Neural-network predictions for materials that may not exist (not first-principles results)

1. hexagonal InPtHf (11-21) surface in P-62m, No. 189: ML-r2SCAN adsorption energy of H by r2SCAN -0.84 eV
2. largely disordered Sr/Al$_{2}$O$_{3}$ stack: ML-r2SCAN (remark: a learned potential made the glass; this method failed a lab check) effective work function 3.17 eV
3. Fd-3m Y$_{2}$Ti$_{2}$O$_{7}$ (110) with a Pm-3m Ti$_{3}$AlN (110) overlayer: ML-r2SCAN+rVV10 with HSE06 band edges (remark: this method failed a lab check) electron barrier 0.53 eV
4. LiMg4SbTe3 in R3m: ML-r2SCAN+rVV10 static dielectric constant 9.0
5. amorphous B-Co-Fe (28 at.% Co and 25 at.% Fe, balance B): ML-r2SCAN (remark: a learned potential made the glass) formation energy -0.03 eV/atom
6. orthorhombic Ni$_{9}$Zn$_{4}$Ca$_{3}$Te$_{16}$ in Fmm2, No. 42: ML-r2SCAN formation energy -0.50 eV per atom
7. P-31m BaSb2O6(10-12) on R-3c LaAlO3(01-12): ML-r2SCAN+rVV10 with HSE06 band edges valence offset (film less substrate) -1.68 eV
8. rhombohedral Pt$_{2}$RhRuLa$_{6}$ (0001) surface in R3, No. 146: ML-PBEsol surface energy 0.74 J/m²
9. Rb2Al2Si3O10 in Fdd2, (111) surface, from the bulk band edges: ML-HSE06 ionization potential 7.45 eV
10. WO2F2 in Cmcm: ML-GW (G₀W₀@r2SCAN) predicted band gap 5.24 eV
11. film of RuAl (110) on Sr-ended SrHfO$_{3}$ (010) (orthorhombic perovskite structure): ML-r2SCAN+rVV10 (remark: this method failed a lab check) work of separation 1.03 J/m²
12. film of Al$_{3}$Sc (111) on NiSi (210) (MnP structure): ML-r2SCAN+rVV10 (remark: this method failed a lab check) work of separation 2.64 J/m²